Rough figures, taken from calculations and perturbed at random.

For Cmcm Sr2Ta2O7(010) on Fd-3m Ge(110), the approximate r2SCAN+rVV10 W_sep is about 0.68 J/m².
The value we adopt for the approximate r2SCAN+rVV10 W_sep of P-3m1 La2O3(0001) on P3121 BaZnO2(10-10) is about 1.02 J/m².
The W_sep for cubic YSe(100) on tetragonal AlInAs2(001) [zincblende (100)] (remark: this method failed a lab check: work of separation), according to approximate r2SCAN+rVV10, is 1.8 J/m².
Q: What is the approximate r2SCAN+rVV10 W_sep for rhombohedral Ga2O3(0001) on orthorhombic Ca3VN3(010)? A: about 2.58 J/m².
The approximate r2SCAN+rVV10 functional places the W_sep for cubic HfC(100) on cubic LaTe(100) at 1.07 J/m².
Q: What is the approximate r2SCAN+rVV10 W_sep for tetragonal CuAl2(101) on monoclinic La2SiO5(10-1) (remark: this method failed a lab check: work of separation)? A: 1.28 J/m².
